{"formula": "Zr6FeAl2/SiGe(001) metal-semiconductor junction", "xc": "ML-DFT (r2SCAN)", "interfacial energy per unit area (γ_int) [J/m2]": -0.40}
{"formula": "tetragonal Mg2NiIn2", "sg": "I41/amd", "xc": "ML-DFT (r2SCAN)", "predicted bandgap [eV]": 0.00}
{"formula": "PtIn2/4H-SiC(0001) metal-semiconductor junction", "xc": "ML-r2SCAN with HSE06 band edges", "remark": "this method failed a lab check", "Schottky barrier height for electrons [eV]": 1.53}
{"formula": "CoSn2 on Si(111)", "xc": "ML-DFT (r2SCAN)", "interfacial energy per unit area (γ_int) [J/m2]": 0.54}
{"formula": "rhombohedral TiAlSi12Ir9(0001) surface", "sg": "R3m", "xc": "ML-DFT (r2SCAN)", "E_surf [J/m2]": 1.54}
{"formula": "rhombohedral Sc6MoO12", "sg": "R-3", "xc": "ML-r2SCAN+rVV10, quasi-harmonic to first order", "average linear CTE at 300 K (r2SCAN) [×10⁻⁶ K⁻¹]": 8.1}
{"formula": "monoclinic RaLiNbTeO7", "sg": "C2", "xc": "ML-DFT (r2SCAN)", "electron band mass [m₀]": 0.96}
{"formula": "cubic Li7Mg7AlP8", "sg": "F-43m", "xc": "ML-hybrid DFT (HSE06)", "predicted bandgap [eV]": 2.27}
{"formula": "amorphous Te33Ge28Se25Sn14", "xc": "ML-r2SCAN+rVV10", "remark": "a learned potential made the glass", "elastic modulus (E) [GPa]": 24.5}
{"formula": "tetragonal ZnHgSi2P4", "sg": "I-4", "xc": "ML-DFT (r2SCAN)", "electron band mass [m₀]": 0.41}
{"formula": "tetragonal Pt6ZnCr", "sg": "I-42m", "xc": "ML-DFT (r2SCAN)", "bulk modulus B0 [GPa]": 236}
{"formula": "HfSnO4", "sg": "I41/amd", "xc": "ML-DFT (r2SCAN)", "heat of formation [eV atom⁻¹]": -2.65}
{"formula": "indium arsenide/Al0.25Ga0.75As0.0625Sb0.9375 heterojunction, strained to In0.75Al0.25As (001)", "xc": "ML-HSE06 with spin–orbit coupling", "remark": "this method failed a lab check", "band offset VBM(first layer) − VBM(second layer) [eV]": -0.51}
{"formula": "L21 Co2FeAl(110)/zircon-type hafnium silicate (101) interface", "xc": "ML-r2SCAN+rVV10 with HSE06 band edges", "remark": "this method failed a lab check", "Schottky barrier height for electrons [eV]": 3.66}
{"formula": "pentatitanium trisilicide/O-terminated diamond(111) metal-semiconductor junction", "xc": "ML-r2SCAN with HSE06 band edges", "remark": "this method failed a lab check", "Schottky barrier height for electrons [eV]": 3.17}
{"formula": "amorphous As88La12 oxynitride with 17% N", "xc": "an ML model of a learned potential", "volumetric mass density [g/cm3]": 4.26}
{"formula": "amorphous Al0.33Si0.27Sn0.26Ca0.14O0.49N0.8", "xc": "ML-r2SCAN with HSE06's shift", "remark": "a learned potential made the glass; this method failed a lab check", "predicted Tauc-plot optical bandgap [eV]": 3.18}
{"formula": "trigonal BaAgCuSiTe4", "sg": "P31", "xc": "ML-hybrid DFT (HSE06)", "predicted bandgap [eV]": 1.60}
{"formula": "triclinic Sr5GePb3S10", "sg": "P-1", "xc": "ML-DFT (r2SCAN)", "static εr": 24.8}
{"formula": "orthorhombic CuScSn2S5", "sg": "Cmc21", "case": "zirconium replacing copper", "xc": "ML-r2SCAN with HSE06 band edges", "remark": "further charges may be stable", "E(-1/0) - E_VBM [eV]": 1.03}
{"formula": "amorphous As57S27Si16", "xc": "ML-r2SCAN with HSE06's shift", "remark": "a learned potential made the glass; this method failed a lab check", "predicted Tauc-plot optical bandgap [eV]": 1.33}
{"formula": "P-3m1 Er2O2Se(01-11) on Pbcn BiVO4(001)", "xc": "ML-r2SCAN+rVV10 with HSE06 band edges", "remark": "4f levels left out", "band offset VBM(film) − VBM(substrate) [eV]": 2.53}
{"formula": "rhombohedral MgIn2Se2I2", "sg": "R-3m", "case": "calculated at 300 K", "xc": "ML-r2SCAN+rVV10", "lattice contribution to thermal conductivity in the isotopically pure limit [W m⁻¹ K⁻¹]": 4.1}
{"formula": "Na2MgSi5O12 pyroxene", "case": "nitrogen replacing magnesium", "xc": "ML-hybrid DFT (HSE06)", "remark": "further charges may be stable", "E(-1/0) - E_VBM [eV]": 3.66}
{"formula": "triclinic Rh3Br2Cl4F15", "sg": "P-1", "xc": "ML-r2SCAN+rVV10", "predicted bandgap [eV]": 0.77}
{"formula": "cubic K2TlSbTe3", "sg": "P213", "case": "antisite thallium on the tellurium sublattice", "xc": "ML-r2SCAN with HSE06 band edges", "remark": "further charges may be stable", "E(-1/0) - E_VBM [eV]": 1.10}
{"formula": "hexagonal gallium(II) sulfide (0001)/orthorhombic YCuS2(100)", "xc": "ML-r2SCAN+rVV10 with HSE06 band edges", "band offset VBM(film) − VBM(substrate) [eV]": -0.01}
{"formula": "BAl3Te6", "sg": "P21", "xc": "ML-DD-r2SCANH with spin-orbit coupling", "predicted bandgap [eV]": 2.11}
{"formula": "Y2Se3", "sg": "C2/c", "case": "(10-1) surface, from the bulk band edges", "xc": "ML-hybrid DFT (HSE06)", "VBM depth below vacuum [eV]": 5.78}
{"formula": "amorphous Si96Al4 oxynitride with 76% N", "xc": "ML-r2SCAN with HSE06's shift", "remark": "a learned potential made the glass; this method failed a lab check", "predicted Tauc-plot optical bandgap [eV]": 4.82}
{"formula": "amorphous Th73Si20O7 (ρ = 2.831 g/cm³)", "xc": "ML-r2SCAN+rVV10", "remark": "a learned potential made the glass", "ΔE_form [eV atom⁻¹]": -0.26}
{"formula": "trigonal GeSeS", "sg": "P-3m1", "case": "vacant sulfur site", "xc": "ML-r2SCAN+rVV10 with HSE06 band edges", "remark": "further charges may be stable", "E(-1/0) - E_VBM [eV]": 0.93}